Estimated by a model fitted to DFT

Formula; Functional; Work of separation per unit area [J m⁻²]
orthorhombic Pd7Se4(100)/monoclinic TaSe3(001) interface; ML-predicted r²SCAN+rVV10; 1.2